Estimates for ideal, clean interfaces

| compound | method | remark | interface separation energy [J/m^2] |
|---|---|---|---|
| Pm-3m NdZn(100) on R-3m NaScO2(10-14) | ML-r2SCAN+rVV10 | this method failed a lab check: work of separation | 0.9 |
| IrGe4(10-10) (P3121)/BaZnOS(010) (Cmcm) junction | ML-r2SCAN+rVV10 | this method failed a lab check: work of separation | 0.84 |
| Pnma Nb2C(100) on Cmcm Hf3AlN(001) | ML-r2SCAN+rVV10 | - | 3.27 |
| HoN(100) (Fm-3m)/NaLuS2(10-14) (R-3m) junction | ML-r2SCAN+rVV10 | - | 0.83 |
| NbN(10-10) (P-6m2)/Au2O3(100) (Fdd2) junction | ML-r2SCAN+rVV10 | this method failed a lab check: work of separation | 2.38 |
| Bi2Se3(0001) (R-3m)/Ba2PbO4(001) (I4/mmm) junction | ML-r2SCAN+rVV10 | - | 0.34 |
| Cr5B3(112) (I4/mcm)/Cu2CdGeS4(010) (Pmn21) junction | ML-r2SCAN+rVV10 | this method failed a lab check: work of separation | 2.75 |
| Pnma Sr2Ge(100) on C2/c Ta2O5(111) | ML-r2SCAN+rVV10 | - | 1.38 |
| PtSe2(0001) (P-3m1)/Cu3Sn(100) (Pmmn) junction | ML-r2SCAN+rVV10 | - | 0.73 |
| Rh(111) (Fm-3m)/VNi3(001) (I4/mmm) junction | ML-r2SCAN+rVV10 | - | 5.71 |
| MoB2(10-11) (R-3m)/ZnCO3(10-14) (R-3c) junction | ML-r2SCAN+rVV10 | this method failed a lab check: work of separation | 1.27 |
| Pb(100) (Fm-3m)/SrGd2O4(001) (Pnma) junction | ML-r2SCAN+rVV10 | this method failed a lab check: work of separation | 0.58 |